{"formula": "Rb₆Ni₃As₂P₄", "sg": "Cmcm, #63", "xc": "ML-DFT-r2SCAN", "shear modulus G [GPa]": 12.2}
{"formula": "VFeSi₄", "sg": "P6₂22, #180", "xc": "ML-DFT-PBEsol", "shear modulus G [GPa]": 142}
{"formula": "RuN₂ (ruthenium dinitride)", "sg": "P6₃mc, #186", "xc": "ML-DFT-r2SCAN", "shear modulus G [GPa]": 185}
{"formula": "Sc₂Ni₂Cu₂InAl", "sg": "P-4m2, #115", "xc": "ML-DFT-r2SCAN", "shear modulus G [GPa]": 53}
{"formula": "ScPTe", "sg": "Pnma, #62", "xc": "ML-DFT-r2SCAN", "shear modulus G [GPa]": 47.2}
{"formula": "La₄InGa₂", "sg": "R-3m, #166", "xc": "ML-DFT-r2SCAN", "shear modulus G [GPa]": 17.5}
{"formula": "Ag₂HgSiTe₄", "sg": "Pm, #6", "xc": "ML-r²SCAN+rVV10", "shear modulus G [GPa]": 12.2}
{"formula": "Ca₂Ni₂InGa₃", "sg": "Cm, #8", "xc": "ML-DFT-r2SCAN", "shear modulus G [GPa]": 37.9}